ZrCuAs2 (P4/nmm) by ML-DFT-r2SCAN => absorptive part of the interband relative permittivity at 5 eV 10
HfW (Cmmm) by ML-DFT-r2SCAN => absorptive part of the interband relative permittivity at 5 eV 15
Mg6ZnIn2 (C2/m) by ML-DFT-r2SCAN => absorptive part of the interband relative permittivity at 5 eV 0.9
Mg5Ge3 (P6_3/mcm) by ML-DFT-r2SCAN => absorptive part of the interband relative permittivity at 5 eV 5.7
SrScS2 (R3m) by ML-DFT-r2SCAN => absorptive part of the interband relative permittivity at 5 eV 5.3
TaV2Mo3 (P4/mmm) by ML-DFT-r2SCAN => absorptive part of the interband relative permittivity at 5 eV 17
Zn4Ga2CuBi (Pmma) by ML-DFT-r2SCAN => absorptive part of the interband relative permittivity at 5 eV 3.7
Y8Sn8Pt7Rh4 (Imm2) by ML-DFT-r2SCAN => absorptive part of the interband relative permittivity at 5 eV 9